# Predictions of a model fitted to DFT for possibly hypothetical materials

With ML-hybrid DFT (HSE06), we obtain for C8H14INO2Si [P21] an estimated E_gap of 4.58 eV.
With ML-HSE06+D3, we obtain for Ag2MgSiS4 [I-42m, No. 121] an estimated E_gap of 2.71 eV.
Calculations on BaSrCrAmO6 [P63/m] with ML-hybrid DFT (HSE06) yield an estimated E_gap of 2.15 eV.
Calculations on ZnGe(SO4)3 [P21/m] with ML-hybrid DFT (HSE06) yield an estimated E_gap of 5.37 eV.
Calculations on Y2In5Bi4PO16 [P63] with ML-hybrid DFT (HSE06) yield an estimated E_gap of 3.02 eV.
Calculations on YGaS3 [Pnma, No. 62] with ML-hybrid DFT (HSE06) yield an estimated E_gap of 2.87 eV.
Calculations on BaSrAl2In2O8 [Imm2] with ML-hybrid DFT (HSE06) yield an estimated E_gap of 3.94 eV.
Calculations on Ba2CaSb2 [P21/c] with ML-hybrid DFT (HSE06) yield an estimated E_gap of 1.88 eV.
With ML-HSE06+D3, we obtain for Pr2Er3Se6 [C2/m, No. 12] (remark: 4f levels left out) an estimated E_gap of 0.00 eV.
With ML-hybrid DFT (HSE06), we obtain for Sr2YMoCr2O7 [Ima2, No. 46] an estimated E_gap of 1.40 eV.
With ML-hybrid DFT (HSE06), we obtain for P5Te2 [P-3m1, No. 164] an estimated E_gap of 0.00 eV.
With ML-hybrid DFT (HSE06), we obtain for NaZnVF6 [P42nm, No. 102] an estimated E_gap of 3.69 eV.
With ML-hybrid DFT (HSE06), we obtain for NiWSiO6 [P4/n, No. 85] an estimated E_gap of 4.00 eV.
Calculations on LiInAs2O7 [C2] with ML-hybrid DFT (HSE06) yield an estimated E_gap of 4.79 eV.
Calculations on Tl2BiSe2I3 [P-6, No. 174] with ML-hybrid DFT (HSE06) yield an estimated E_gap of 1.72 eV.
Calculations on NaLaSeS [Pnma, No. 62] with ML-hybrid DFT (HSE06) yield an estimated E_gap of 2.89 eV.
Calculations on AgBeAlSe3 [Cm] with ML-G0W0 with spin-orbit coupling yield an estimated E_gap of 2.71 eV.
With ML-hybrid DFT (HSE06), we obtain for Mn3W2O8 [C2/c] an estimated E_gap of 1.80 eV.
With ML-hybrid DFT (HSE06), we obtain for Li2CaSnBr6 [R3, No. 146] an estimated E_gap of 4.15 eV.
Calculations on Cd3ZnTe4 [P3m1] with ML-DD-RSH-CAM with spin-orbit coupling yield an estimated E_gap of 1.71 eV.
With ML-hybrid DFT (HSE06), we obtain for KLiAg2Mo2I12 [Pba2, No. 32] an estimated E_gap of 0.41 eV.
Calculations on Co2V3O8 [P63mc] with ML-hybrid DFT (HSE06) yield an estimated E_gap of 2.11 eV.
Calculations on K2Ca3Si4Te4O24 [R-3, No. 148] with ML-hybrid DFT (HSE06) yield an estimated E_gap of 5.21 eV.
Calculations on AcPtSbO6 [P422, No. 89] with ML-GW (G0W0 from r2SCAN) yield an estimated E_gap of 4.08 eV.
With ML-G0W0 with spin-orbit coupling, we obtain for Ag2GeTeS2 [Cmc21] an estimated E_gap of 1.29 eV.
With ML-hybrid DFT (HSE06), we obtain for AgLa4GaO8 [Cmmm, No. 65] an estimated E_gap of 3.13 eV.
Calculations on Rb2Mo3S4 [P1, No. 1] with ML-hybrid DFT (HSE06) yield an estimated E_gap of 1.72 eV.
Calculations on C13H11In [Pc, No. 7] with ML-hybrid DFT (HSE06) yield an estimated E_gap of 3.97 eV.
Calculations on Tl6ZnCl8 [Fm-3m, No. 225] with ML-DD-RSH-CAM with spin-orbit coupling yield an estimated E_gap of 3.88 eV.
With ML-hybrid DFT (HSE06), we obtain for Ag2Bi3V(SbO4)6 [P1, No. 1] an estimated E_gap of 1.35 eV.
With ML-DD-r2SCANH with spin-orbit coupling, we obtain for CdAg3H7C6O6 [Amm2] an estimated E_gap of 4.52 eV.
With ML-hybrid DFT (HSE06), we obtain for TlPtAsO6 [P2/m, No. 10] an estimated E_gap of 1.51 eV.